Machine-learning estimates, not calculations

Formula, Method, Ideal work of separation [J m-2]
L12 ScRh₃ (111) deposited on hexagonal Zn (0001), ML-r2SCAN+rVV10, 2.96
P-6m2 WN(0001) on Fm-3m ZrB12(111), ML-r2SCAN+rVV10, 6.77